Rough figures, taken from calculations and perturbed at random

## 2H-MoS2 [P63/mmc], Se on the S sublattice next to the V_Mo defect
approximate HSE06 results
binding energy for all-neutral constituents: 0.38 eV

## ZrSiO4 [I41/amd], La substituting for Zr paired with a N_O substitution
approximate HSE06 results
binding energy in the neutral charge state: 0.94 eV

## diamond cubic Si [Fd-3m], complex of Sb in place of one Si atom and Sb at a Si site
approximate HSE06 results
E_B (neutral): -0.47 eV

## bixbyite In2O3, nearest-neighbour pair of the W_In substitutional defect and the C_O substitutional defect
approximate HSE06 results
remark: a level of C_O–W_In may be missing
complex binding energy, C_O(+2) + W_In(+3) + 4 e⁻ → C_O–W_In(+1): 2.36 eV

## wurtzite GaN, Sc on Ga's site next to interstitial N
approximate HSE06 results
neutral complex dissociation energy: 1.17 eV

## monoclinic ZrO2 [P21/c], Ca on Zr's site next to a vacancy of O
approximate HSE06 results
remark: the host may rearrange around Ca_Zr(0)
E_B (neutral): 6.53 eV

## baddeleyite-type HfO2, complex of C in place of one O atom and a C atom occupying an O site
approximate HSE06 results
remark: C_O–C_O(+8) may not be converged; the host may rearrange around C_O–C_O(+8); a level of C_O–C_O may be missing
binding energy (positive if they attract) (C_O(+4) + C_O(+4) → C_O–C_O(+8)): -2.29 eV

## rock-salt MgO, complex of N replacing an O atom and a vacancy on the O site
approximate HSE06 results
binding energy (positive if they attract) (between neutral defects): 1.93 eV

## zinc-blende CdTe [F-43m], Te monovacancy next to substitutional Na on the Cd site
approximate HSE06 results
binding energy (positive if they attract) (Fermi level at the conduction band's bottom): 1.04 eV

## cubic BN, C on B's site next to C on B's site
approximate HSE06 results
charge-conserving binding energy for C_B(-1) + C_B(+1) → C_B–C_B(0): 1.27 eV

## 4H-SiC, Al_Si substitutional defect next to one Al atom in place of a host Si atom
approximate HSE06 results
stabilization energy of the pair in Al_Si(-1) + Al_Si(0) → Al_Si–Al_Si(-1): -0.06 eV

## wurtzite BeO, F_O-V_Be complex
approximate HSE06 results
pair binding energy at total charge +2: 0.39 eV

## zinc-blende GaAs, substitutional Be on the Ga sublattice paired with C in place of one As atom
approximate HSE06 results
binding energy (positive if they attract) (between neutral defects): -0.55 eV

## wurtzite AlN, nearest-neighbor pair of a vacancy on the N site and a B atom occupying an Al site
approximate HSE06 results
remark: B_Al–v_N can rearrange into a lower defect
binding energy associated with B_Al(0) + v_N(+3) → B_Al–v_N(+3): 1.95 eV

## β-Si3N4, P substituting for Si adjacent to Ti on the Si sublattice
approximate HSE06 results
binding energy (positive if they attract) (P_Si(-1) + Ti_Si(-1) → P_Si–Ti_Si(-2)): 0.32 eV

## HfZrO4 [Pc], one N atom in place of a host O atom with Al substituting for Zr as its nearest neighbour, an ordered alloy
approximate HSE06 results
fixed-charge binding energy for Al_Zr(-1) + N_O(+2) → Al_Zr–N_O(+1): 1.51 eV